A fitted model's guesses for possibly hypothetical materials (not simulated directly).

ML-r2SCAN+rVV10 predicts that ordered Si0.5Sn0.5S2 [C2/m] has an energy separation between the two lowest conduction bands of 1.33 eV.